# Approximate values from a learned model for known or invented materials (not first-principles results)

Ag2GeS3 (space group Imm2, No. 44), at a temperature of 300 K; ML-r²SCAN; phonon thermal conductivity of the isotopically pure crystal: 0.65 W m⁻¹ K⁻¹
In3Te4Br (space group Cc, No. 9), at a temperature of 300 K; ML-r²SCAN+rVV10; phonon thermal conductivity of the isotopically pure crystal: 0.79 W m⁻¹ K⁻¹
Ca3TiO5 (space group P4/nmm, No. 129), at a temperature of 300 K; ML-r²SCAN; phonon thermal conductivity of the isotopically pure crystal: 3.5 W m⁻¹ K⁻¹
NaFeS2 (space group I4/mcm), at 300 K; ML-r²SCAN+rVV10; phonon thermal conductivity of the isotopically pure crystal: 1.96 W m⁻¹ K⁻¹
AgCuIn2S4 (space group P21, No. 4), temperature: 300; ML-r²SCAN; isotope-pure κph at T = 300 K, averaged over directions (BTE, r2SCAN): 1.71 W m⁻¹ K⁻¹
AgLiZnGeSe4 (space group I-4); ML-r²SCAN; isotope-pure κph at T = 300 K, averaged over directions (BTE, r2SCAN): 2.00 W m⁻¹ K⁻¹
Mg2ZnCdO4 (space group I212121, No. 24), at a temperature of 300 K; ML-r²SCAN; phonon thermal conductivity of the isotopically pure crystal: 15.7 W m⁻¹ K⁻¹
Si6B13As2P (space group Ccce, No. 68), temperature: 300; ML-r²SCAN+rVV10; isotope-pure κph at T = 300 K, averaged over directions (BTE, r2SCAN): 103 W m⁻¹ K⁻¹
Tl2Ag2SnTeS4 (space group C2, No. 5), at a temperature of 300 K; ML-r²SCAN+rVV10; phonon thermal conductivity of the isotopically pure crystal: 0.33 W m⁻¹ K⁻¹
Ba6ScH29OsRh4 (space group P2, No. 3), at a temperature of 300 K; ML-r²SCAN; phonon thermal conductivity of the isotopically pure crystal: 1.75 W m⁻¹ K⁻¹
Mg4GeSi (space group R-3m, No. 166), at a temperature of 300 K; ML-r²SCAN; phonon thermal conductivity of the isotopically pure crystal: 7.5 W m⁻¹ K⁻¹
GeAs2 (space group Pbam, No. 55); ML-r²SCAN+D4; isotope-pure κph at T = 300 K, averaged over directions (BTE, r2SCAN): 11.2 W m⁻¹ K⁻¹